Output of a DFT surrogate for known or invented materials:

We ran ML-r2SCAN+U and HSE06 on La2CoScO6 in Fm-3m, #225 and found that its static k value is 26.